Estimated by a model fitted to DFT

Within ML-r2SCAN+rVV10, beryllium(0001) bonded to zirconia(100) (polar orthorhombic hafnia structure) (remark: this method failed a lab check: a work of adhesion's change between two substrates) is found to have a work of separation of 1.4 J/m².